| formula | space group | case | theory | E_f (close antisite pair) [eV] |
|---|---|---|---|---|
| triclinic Ba3Si2B6O16 | P-1 | paired B-on-Si and Si-on-B antisites, charge: 0 | ML-DFT (r2SCAN) | 0.81 |